1. Al0.5625Ga0.4375As0.0625Sb0.9375/In0.125Al0.625Ga0.25As0.4375Sb0.5625 heterostructure, strained to InAs (001): ML-HSE06+SOC (remark: this method failed a lab check) ΔEc (In0.125Al0.625Ga0.25As0.4375Sb0.5625 relative to Al0.5625Ga0.4375As0.0625Sb0.9375) -0.2 eV
2. (10-12)-oriented Nb3SnZr5 surface (#193): ML-PBEsol work function 3.8 eV